Machine-learning estimates for possibly hypothetical materials (not calculations):

Calculations on Fe23O32 (space group P-4m2) with ML-HSE06 yield an estimated bandgap of 0.7 eV.
With ML-HSE06, we obtain for FrAuO2 (space group Cmcm) an estimated bandgap of 3.2 eV.
Calculations on Ce4Mg7Ge6 (space group C2/m) with ML-HSE06 yield an estimated bandgap of 0.0 eV.
Calculations on Sr7V4O17 (space group R-3m) with ML-HSE06 yield an estimated bandgap of 4.8 eV.
Calculations on Rb6SnBr8 (space group R-3) with ML-HSE06 yield an estimated bandgap of 4.4 eV.
With ML-HSE06, we obtain for H11C9NO2 (space group P-1) an estimated bandgap of 3.9 eV.
With ML-GW (G₀W₀@r2SCAN), we obtain for GaGePS (space group P63mc) an estimated bandgap of 1.8 eV.
Calculations on KIrHBr6 (space group P1) with ML-HSE06 yield an estimated bandgap of 0.9 eV.
Calculations on Zn3SbTe2 (space group I4/mmm) with ML-GW (G₀W₀@HSE06) yield an estimated bandgap of 0.5 eV.
Calculations on Lu2IrO5 (space group P-421m) with ML-HSE06 yield an estimated bandgap of 1.1 eV.
With ML-HSE06, we obtain for BaMgSnS4 (space group P21/m) an estimated bandgap of 3.0 eV.
With ML-HSE06, we obtain for CsAg2TaS4 (space group Ama2) an estimated bandgap of 3.1 eV.
Calculations on ZnP (space group Pbca) with ML-GW (G₀W₀@r2SCAN) yield an estimated bandgap of 1.4 eV.
Calculations on Li4La3YSn4 (space group P-1) with ML-HSE06 yield an estimated bandgap of 0.0 eV.
With ML-HSE06, we obtain for BaB4O6F2 (space group Cc) an estimated bandgap of 8.0 eV.
Calculations on SrAgF3 (space group Cmmm) with ML-HSE06 yield an estimated bandgap of 3.4 eV.
With ML-DD-r2SCANH with spin-orbit coupling, we obtain for LaHf3ScSi4Ag6O20 (space group Cm) an estimated bandgap of 4.4 eV.
With ML-HSE06, we obtain for Cs2Ag2ThS4 (space group Pbam) an estimated bandgap of 2.6 eV.
With ML-G0W0 with spin-orbit coupling, we obtain for Fr2Na6SO7 (space group P-1) an estimated bandgap of 4.5 eV.
With ML-HSE06, we obtain for La5ScSe6 (space group C2/m) an estimated bandgap of 0.0 eV.
Calculations on YSc3Ge4O10 (space group P1) with ML-HSE06 yield an estimated bandgap of 2.9 eV.
With ML-HSE06, we obtain for Rb3SbTe4 (space group I-43m) an estimated bandgap of 1.2 eV.
With ML-HSE06, we obtain for Mg2PbSnO6 (space group I41md) an estimated bandgap of 2.4 eV.
With an ML model of an optimally tuned hybrid with spin-orbit coupling, we obtain for Ba5Ti2Ge3N10 (space group P-1) an estimated bandgap of 3.4 eV.
With ML-HSE06, we obtain for ordered RbBr0.8Cl0.2 (space group Immm) an estimated bandgap of 5.6 eV.
Calculations on CdZn2TeSe2 (space group I-4m2) with ML-HSE06 yield an estimated bandgap of 1.8 eV.
With ML-G0W0 with spin-orbit coupling, we obtain for dicalcium stannate (space group Pbam) an estimated bandgap of 5.2 eV.
With ML-HSE06, we obtain for Cs2Rb2PtO4 (space group C2/m) an estimated bandgap of 1.5 eV.
Calculations on Y4AgC2Sb (space group P-6m2) with ML-HSE06 yield an estimated bandgap of 0.0 eV.
With ML-HSE06, we obtain for K2CrF2Cl2 (space group Cmce) an estimated bandgap of 3.8 eV.
Calculations on AgHg2GaO4 (space group I-4) with ML-HSE06 yield an estimated bandgap of 0.1 eV.
Calculations on Na2Si25C24H15I (space group P1) with ML-HSEsol yield an estimated bandgap of 3.4 eV.